Machine-learning estimates, not calculations

| Crystal | System | Theory | Remark | +3/+2 thermodynamic level below the CBM [eV] |
|---|---|---|---|---|
| zincite (ZnO) | nearest-neighbour configuration of an extra Zn atom between lattice sites and Mo occupying one Zn site | ML-HSE06 | shallow levels aren't counted | 0.88 |